Learned estimates of DFT results for possibly hypothetical materials (not first-principles results):

Q: What does ML-r²SCAN+rVV10 with HSE06 band edges give for the tetragonal Ba2CaWO6(112)/cubic Ge(110) heterointerface?
A: The band offset CBM(Ba2CaWO6) − CBM(Ge) is -0.32 eV.

Q: What does ML-r²SCAN+rVV10 with HSE06 band edges give for the fluorite-type HgF2(100)/tetragonal PbTiO3(100) heterointerface?
A: The band offset CBM(HgF2) − CBM(PbTiO3) is -2.04 eV.